Machine-learning estimates, not calculations

[estimated r2SCAN+rVV10] orthorhombic MgB7 (001)/orthorhombic SrZnO2 (001): work of separation = 2.41 J/m²
[estimated r2SCAN+rVV10] orthorhombic Hf3AlN (001)/cubic LaSn3 (111): work of separation = 2.39 J/m²
[estimated r2SCAN+rVV10] PbF2 (111)–Ag (111) interface (remark: this method failed a lab check: a work of adhesion's change between two substrates): work of separation = 0.57 J/m²
[estimated r2SCAN+rVV10] Ca-ended CaTiO3 (010)–CuPd (110) interface (remark: this method failed a lab check: a work of adhesion's change between two substrates): work of separation = 1.09 J/m²
[estimated r2SCAN+rVV10] Im-3m Ir3Ge7(110) on Pm-3m LuPd(110): work of separation = 3.02 J/m²
[estimated r2SCAN+rVV10] cubic AlAs (100)/cubic Rb3AuO (100): work of separation = 1.2 J/m²
[estimated r2SCAN+rVV10] tetragonal CoPt (001)/tetragonal HfO2 (101) (remark: this method failed a lab check: work of separation): work of separation = 1.73 J/m²
[estimated r2SCAN+rVV10] hcp Er (10-10)/fcc Ac (111): work of separation = 1.81 J/m²
[estimated r2SCAN+rVV10] orthorhombic Ag3PS4 (100)/tetragonal HgCdTe2 (001) [zincblende (100)]: work of separation = 0.54 J/m²
[estimated r2SCAN+rVV10] hexagonal V2AlC (0001)/hexagonal Pd2Si (11-21): work of separation = 4.5 J/m²
[estimated r2SCAN+rVV10] hexagonal VP (10-10)/rhombohedral CsGeI3 (11-20) (remark: this method failed a lab check: work of separation): work of separation = 0.47 J/m²
[estimated r2SCAN+rVV10] Al3Sc(111) on TaN-ended TaN(0001) (ε-TaN structure) (remark: this method has passed no lab check, and failed one on pairs that react): work of separation = 2.68 J/m²